{"formula": "amorphous B47Si27Ba26 oxide", "xc": "ML-r²SCAN+rVV10", "remark": "a learned potential made the glass", "Young's modulus [GPa]": 44.2}
{"formula": "a-BInScOxNy (B:In:Sc = 70:22:8, O:N = 80:20)", "xc": "ML-r²SCAN+rVV10", "remark": "a learned potential made the glass", "Young's modulus [GPa]": 80}
{"formula": "amorphous Al65Sr23Ca12 oxynitride with 12% N", "xc": "ML-r²SCAN+rVV10", "remark": "a learned potential made the glass", "Young's modulus [GPa]": 101}
{"formula": "a-Ge0.33Si0.18Se0.49", "xc": "ML-r²SCAN+rVV10", "remark": "a learned potential made the glass", "Young's modulus [GPa]": 28.8}
{"formula": "amorphous As64Ge15S21", "xc": "ML-r²SCAN+rVV10", "remark": "a learned potential made the glass", "Young's modulus [GPa]": 29.9}
{"formula": "a-Ti0.58Hf0.29B0.07Al0.06O1.935", "xc": "ML-r²SCAN+rVV10", "remark": "a learned potential made the glass", "Young's modulus [GPa]": 128}
{"formula": "a-SiBaOxNy (Si:Ba = 87:13, O:N = 50:50)", "xc": "ML-r²SCAN+rVV10", "remark": "a learned potential made the glass", "Young's modulus [GPa]": 119}
{"formula": "a-C0.24N0.09Se0.57O0.1 (ρ = 2.189 g/cm³)", "xc": "ML-r²SCAN+rVV10", "remark": "a learned potential made the glass", "Young's modulus [GPa]": 26.7}
{"formula": "amorphous Si58Y42 oxynitride with 51% N", "xc": "ML-r²SCAN+rVV10", "remark": "a learned potential made the glass", "Young's modulus [GPa]": 133}
{"formula": "amorphous Hf57Y20Ba16Si7 oxynitride with 64% N", "xc": "ML-r²SCAN+rVV10", "remark": "a learned potential made the glass", "Young's modulus [GPa]": 111}
{"formula": "amorphous Mo52Ga42O6 at 2.133 g/cm³", "xc": "ML-r²SCAN+rVV10", "remark": "a learned potential made the glass", "Young's modulus [GPa]": 142}
{"formula": "amorphous Si50C34N16 at 2.489 g/cm³", "xc": "ML-r²SCAN+rVV10", "remark": "a learned potential made the glass", "Young's modulus [GPa]": 202}